# A fitted model's guesses for materials that may not exist (not calculations)

Calculations on K₃VSe₂S₂ (P2₁/c) with ML-r2SCAN + spin-orbit coupling yield a spin splitting of the conduction band of 0.0 meV.

Calculations on PC10O6N3H8 (C2) with ML-r2SCAN + spin-orbit coupling yield a spin splitting of the conduction band of 0.0 meV.

With ML-r2SCAN + spin-orbit coupling, we obtain for Cs₂GeO₂S (C2/m) a spin splitting of the conduction band of 0.0 meV.

Calculations on Y2H2BrCl3 (P3m1) with ML-r2SCAN + spin-orbit coupling yield a spin splitting of the conduction band of 3.0 meV.

With ML-r2SCAN + spin-orbit coupling, we obtain for Sn5Pd2Se3S5 (Fmm2) a spin splitting of the conduction band of 10.2 meV.

Calculations on NaInPaBr₆ (P3̄1c) with ML-r2SCAN + spin-orbit coupling yield a spin splitting of the conduction band of 0.0 meV.

With ML-r2SCAN + spin-orbit coupling, we obtain for sodium aluminum tungstate (NaAlW₂O₈) (P3̄m1) a spin splitting of the conduction band of 0.0 meV.

With ML-r2SCAN + spin-orbit coupling, we obtain for Rb₄SrNi₂HgF₁₂ (Pmm2) a spin splitting of the conduction band of 0.0 meV.

Calculations on ScGa7Pb6O24 (P-1) with ML-r2SCAN + spin-orbit coupling yield a spin splitting of the conduction band of 0.0 meV.

With ML-r2SCAN + spin-orbit coupling, we obtain for Sr₂HoInO₅ (P1) a spin splitting of the conduction band of 0.0 meV.

Calculations on Li₂CuSbSe₄ (I4̄2m) with ML-r2SCAN + spin-orbit coupling yield a spin splitting of the conduction band of 0.0 meV.

Calculations on Mg₃Si₆As₈ (P4bm) with ML-r2SCAN + spin-orbit coupling yield a spin splitting of the conduction band of 0.1 meV.

With ML-r2SCAN + spin-orbit coupling, we obtain for AgAlGeO4 (R3c) a spin splitting of the conduction band of 0.0 meV.

With ML-r2SCAN + spin-orbit coupling, we obtain for CsRb₃In₂O₅ (Cm) a spin splitting of the conduction band of 0.0 meV.

With ML-r2SCAN + spin-orbit coupling, we obtain for Fr₄K₃Rb₆Na₃O₈ (P2₁) a spin splitting of the conduction band of 0.0 meV.

Calculations on Na₂Li₂Ca₈BiSb₃O₄ (Pmmm) with ML-r2SCAN + spin-orbit coupling yield a spin splitting of the conduction band of 0.0 meV.

Calculations on Sn₄Sb₈Se₂₁S₃ (P4̄2m) with ML-r2SCAN + spin-orbit coupling yield a spin splitting of the conduction band of 0.3 meV.

Calculations on K₂H₂Se (I4/mmm) with ML-r2SCAN + spin-orbit coupling yield a spin splitting of the conduction band of 0.0 meV.

With ML-r2SCAN + spin-orbit coupling, we obtain for Na₃P₁₁ (Pbcn) a spin splitting of the conduction band of 0.0 meV.

With ML-r2SCAN + spin-orbit coupling, we obtain for Ca2Hg3Po3Te4Se4 (P-1) a spin splitting of the conduction band of 0.0 meV.

With ML-r2SCAN + spin-orbit coupling, we obtain for C₁₆H₁₆IF₃P₂ (P2₁) a spin splitting of the conduction band of 0.1 meV.

Calculations on potassium dimolybdate (K₂Mo₂O₇) (Ama2) with ML-r2SCAN + spin-orbit coupling yield a spin splitting of the conduction band of 1.0 meV.

With ML-r2SCAN + spin-orbit coupling, we obtain for BeAlON (P6₃mc) a spin splitting of the conduction band of 0.0 meV.

Calculations on CsRb₃I₄ (Cmmm) with ML-r2SCAN + spin-orbit coupling yield a spin splitting of the conduction band of 0.0 meV.

With ML-r2SCAN + spin-orbit coupling, we obtain for Tl₃TaS₄ (I4̄3m) a spin splitting of the conduction band of 14.8 meV.

Calculations on Mn₆SnO₈ (Fm3̄m) with ML-r2SCAN + spin-orbit coupling yield a spin splitting of the conduction band of 0.0 meV.

Calculations on CsTl₂NiS₂ (Pnnm) with ML-r2SCAN + spin-orbit coupling yield a spin splitting of the conduction band of 0.0 meV.

With ML-r2SCAN + spin-orbit coupling, we obtain for CsRb₃Li₂Cu₂Te₄ (P4̄) a spin splitting of the conduction band of 0.0 meV.

Calculations on C8H16Br4O4Sn (Cmcm) with ML-r2SCAN + spin-orbit coupling yield a spin splitting of the conduction band of 0.0 meV.

Calculations on Sc₃Hg₃BiO₉ (I4₁cd) with ML-r2SCAN + spin-orbit coupling yield a spin splitting of the conduction band of 5.7 meV.

Calculations on AgMgBiSe₃ (Cm) with ML-r2SCAN + spin-orbit coupling yield a spin splitting of the conduction band of 132.7 meV.

Calculations on CsTcF₈ (P4/nmm) with ML-r2SCAN + spin-orbit coupling yield a spin splitting of the conduction band of 0.0 meV.